Estimates, from a fitted model

Each compound, then its ML-estimated fundamental band gap [eV]
Ca$_{5}$Tm$_{3}$NbN$_{8}$: 2.15
PbTa$_{2}$Ti$_{0.2}$V$_{1.8}$O$_{11}$: 2.28
Fe$_{0.9}$Mn$_{0.1}$AsS: 0.12
CeHg$_{3}$P$_{3}$: 0.48
SrMg$_{2}$C$_{3}$H$_{6}$N$_{8}$: 4.55
K$_{4}$SeO$_{5}$: 3.48
Sr$_{3}$ScAl$_{3}$O$_{9}$: 6.36
Cs$_{1.95}$Rb$_{0.05}$Zn$_{3}$S$_{4}$: 3.90
BaCo$_{0.9}$Zn$_{0.1}$Ge$_{2}$O$_{6}$: 3.09
Sn$_{1.01}$Te$_{0.85}$S$_{0.15}$ (R3m, no. 160): 0.41
Fe$_{2}$Si$_{3}$CO$_{10}$: 3.79
PSeRu: 1.10
Mo$_{0.73}$Sb$_{0.27}$S$_{2}$: 1.43
YbInTe$_{3}$: 0.70
AgCd$_{2}$AlS$_{4}$: 2.56
MgSb$_{2}$MoO$_{7}$: 3.40